Machine-learning estimates, not calculations

polar orthorhombic HfO2, one Be atom in place of a host Hf atom next to a vacancy left by a missing O atom | surrogate HSE06 | binding energy (positive if they attract) (Be_Hf(-2) + v_O(+2) → Be_Hf–v_O(0)) 2.13 eV